Machine-learning estimates, not calculations

Task: estimate the surrogate r²SCAN+rVV10 result for Li3PO4(100) [Pnma] deposited on Ba3P4(010) [Fdd2].
Answer: work of separation per unit area 0.4 J m-2

Q: What does surrogate r²SCAN+rVV10 give for LiZn(111) [Fd-3m] deposited on PbSe(111) [Fm-3m] (remark: this method failed a lab check: work of separation)?
A: The work of separation per unit area is 1.25 J m-2.

Q: What does surrogate r²SCAN+rVV10 give for NaCl(110) [Fm-3m] deposited on LiBr(110) [Fm-3m]?
A: The work of separation per unit area is 0.8 J m-2.

Q: What does surrogate r²SCAN+rVV10 give for the Al-terminated Ti2AlC(0001)–Cu3Au(111) interface (remark: this method has passed no lab check, and failed one on pairs that react)?
A: The interface separation energy is 3.07 J m-2.

Q: What does surrogate r²SCAN+rVV10 give for P4/mbm Nb3Si2(110) on Pnnm PtGe2(010)?
A: The work of separation per unit area is 3.42 J m-2.

Q: What does surrogate r²SCAN+rVV10 give for I41/amd Sn(100) on P63/mmc BaNiO3(10-10) (remark: this method failed a lab check: work of separation)?
A: The work of separation per unit area is 0.75 J m-2.

Task: estimate the surrogate r²SCAN+rVV10 result for the ReB2(11−20)–Li(110) interface (remark: this method has passed no lab check, and failed one on pairs that react).
Answer: interface separation energy 2.98 J m-2

Q: What does surrogate r²SCAN+rVV10 give for TbTe(100) [Fm-3m] deposited on AuSn(10-11) [P63/mmc]?
A: The work of separation per unit area is 1.36 J m-2.

Task: estimate the surrogate r²SCAN+rVV10 result for ScSe(100) [Fm-3m] deposited on Ca2Ge(001) [Pnma] (remark: this method failed a lab check: work of separation).
Answer: work of separation per unit area 0.8 J m-2

Task: estimate the surrogate r²SCAN+rVV10 result for R-3m Bi4Se3(0001) on P63/mmc WSe2(0001) (remark: this method failed a lab check: work of separation).
Answer: work of separation per unit area 0.33 J m-2

Q: What does surrogate r²SCAN+rVV10 give for 6H SiC(0001)A deposited on RbAlF4(100) [P4/mbm]?
A: The work of separation per unit area is 1.05 J m-2.

Task: estimate the surrogate r²SCAN+rVV10 result for I4/mcm Hf2Si(101) on F-43m ZnS(100) (remark: this method failed a lab check: work of separation).
Answer: work of separation per unit area 2.28 J m-2